Estimates from a network trained on simulations for real and hypothetical materials (not simulated directly):

SnCu₄P₂(211) surface (P4₂/mnm, No. 136) by ML-RPBE → adsorption energy of C by RPBE 3.46 eV
Sc₇RhCl₁₂(02-21) surface (R-3, No. 148) by ML-RPBE → adsorption energy of O by RPBE -1.77 eV
TmPdGa5 (P4/mmm), (111) surface by ML-DFT-r2SCAN → adsorption energy of O by r2SCAN -1.01 eV
KGaSiO4 (P31c), (10-10) surface by an ML model of the study of adsorption in HSE06 (starting from r2SCAN's structures) → adsorption energy of H by HSE06 -0.24 eV
Y₉Zr₄Sc₃C₁₆(31-1) surface (C2/c, No. 15) by ML-RPBE → adsorption energy of CO by RPBE -2.13 eV
Ba₅Gd₈Co₄O₂₁(150) surface (I4/m, No. 87) by ML-RPBE → adsorption energy of N by RPBE 1.15 eV
ZrNb3N6 (P21/m), (100) surface by ML-DFT-r2SCAN → adsorption energy of O by r2SCAN -0.17 eV
Th₂Ga₂Co₂Re₃Os₃(111) surface (Fmmm, No. 69) by ML-RPBE → adsorption energy of N by RPBE -1.27 eV
Sc3Y2In2 (Cmmm), (041) surface by ML-RPBE → adsorption energy of N by RPBE -2.95 eV
CoMgIn₄(110) surface (P4/mmm, No. 123) by ML-RPBE → adsorption energy of H by RPBE -0.24 eV
MgV₃Ga₅Ir₂Ru₅(111) surface (Pmmm, No. 47) by ML-RPBE → adsorption energy of NH2 by RPBE -0.65 eV
Y5CoGa2 (Pbam), (010) surface by ML-DFT-r2SCAN → adsorption energy of H by r2SCAN -1.11 eV